Co1 Cr1 O4 (Pnma) | ML-r2SCAN+U | zero-point energy: 76 meV atom⁻¹